Output of a DFT surrogate for materials that may not exist (not simulated directly)

W deposited on 4H-SiC (000-1) by ML-DFT (r2SCAN) => interfacial energy 2.49 J/m²
MoPt2Si3 deposited on H-terminated diamond (111) by ML-DFT (r2SCAN) => interfacial energy 0.40 J/m²
Hf3Si2 deposited on AlGaN2 (10-10) by ML-DFT (r2SCAN) => interfacial energy 0.55 J/m²
ScSi deposited on InAlP2 (110) by ML-DFT (r2SCAN) => interfacial energy -0.17 J/m²
GdSi2 deposited on GaN (000-1) by ML-DFT (r2SCAN) => interfacial energy 0.23 J/m²
V deposited on Ge (001) by ML-DFT (r2SCAN) => interfacial energy 0.36 J/m²
RhSi deposited on 6H-SiC (000-1) by ML-DFT (r2SCAN) => interfacial energy 1.75 J/m²
Ta2Co deposited on AlGaN2 (0001) by ML-DFT (r2SCAN) => interfacial energy 1.03 J/m²
ScSn2 deposited on α-Ga2O3 (0001) by ML-DFT (r2SCAN) => interfacial energy -3.29 J/m²
Yb3Si5 deposited on GaN (10-10) by ML-DFT (r2SCAN) => interfacial energy 0.93 J/m²
PtZn on c-BN(110) by ML-DFT (r2SCAN) => interfacial energy 3.94 J/m²
Ni2In3 on diamond(110) by ML-DFT (r2SCAN) => interfacial energy 4.47 J/m²
YCo5 on c-BN(110) by ML-DFT (r2SCAN) => interfacial energy 3.50 J/m²
ScPt deposited on AlGaSb2 (110) by ML-DFT (r2SCAN) => interfacial energy 0.36 J/m²
LaGe deposited on BAs (110) by ML-DFT (r2SCAN) => interfacial energy -0.32 J/m²
LaZn deposited on CdS (10-10) by ML-DFT (r2SCAN) => interfacial energy -2.52 J/m²